According to ML-r²SCAN, YOIn5 (space group P4/mmm) has a v_t of 1.72 km s⁻¹.
At the ML-r²SCAN level, PtIn2ScY6 (space group R-3m) shows a v_t of 2.23 km s⁻¹.
According to ML-r²SCAN, Al6Ga2Fe3 (space group P4bm) has a v_t of 4.13 km s⁻¹.
At the ML-r2SCAN+rVV10 level, Ta5U4Cs2Se20 (space group Immm) shows a v_t of 1.63 km s⁻¹.
At the ML-r²SCAN level, GeRuO4 (space group P21/c) shows a v_t of 4.37 km s⁻¹.
According to ML-r²SCAN, ZrHf2Se (space group Pmmm) has a v_t of 2.35 km s⁻¹.
According to ML-r²SCAN, Co7Ge8 (space group P2/m) has a v_t of 3.32 km s⁻¹.
According to ML-r²SCAN, Zn2AuPd9 (space group P321) has a v_t of 1.85 km s⁻¹.
According to ML-r²SCAN, BaLaMg2In2 (space group P-3m1) has a v_t of 2.26 km s⁻¹.
At the ML-r²SCAN level, RhTi2P2 (space group P4/mbm) shows a v_t of 3.91 km s⁻¹.
At the ML-r²SCAN level, Sc2Fe3Sb6P (space group Pnma) shows a v_t of 2.69 km s⁻¹.
According to ML-r²SCAN, Ru11Ga2Nb4Hf6 (space group P4/mmm) has a v_t of 2.82 km s⁻¹.
According to ML-r²SCAN, In2Ag3Ca2 (space group C2/m) has a v_t of 1.72 km s⁻¹.
According to ML-r2SCAN+rVV10, Ta2AuP12 (space group P-1) has a v_t of 3.15 km s⁻¹.
At the ML-r²SCAN level, TlYS2O8 (space group P-3m1) shows a v_t of 2.00 km s⁻¹.
At the ML-r²SCAN level, Ga3Ir4La (space group P4/mmm) shows a v_t of 2.14 km s⁻¹.
According to ML-r²SCAN, CuLi2Ca (space group Cmcm) has a v_t of 2.24 km s⁻¹.
At the ML-r²SCAN level, Au4Cu5 (space group I4/mmm) shows a v_t of 1.51 km s⁻¹.
According to ML-r²SCAN, IrLu3S (space group Cmcm) has a v_t of 1.91 km s⁻¹.
At the ML-r²SCAN level, Ti6Ca2Si (space group Fm-3m) shows a v_t of 2.90 km s⁻¹.
At the ML-r2SCAN+rVV10 level, SnAl2Y5 (space group I4/mcm) shows a v_t of 2.64 km s⁻¹.
According to ML-r²SCAN, LiGeNbO5 (space group P21/c) has a v_t of 3.45 km s⁻¹.
According to ML-r²SCAN, Sn4Ti6Rh (space group R-3m) has a v_t of 2.69 km s⁻¹.
According to ML-r²SCAN, La3S2F2 (space group R-3m) has a v_t of 2.53 km s⁻¹.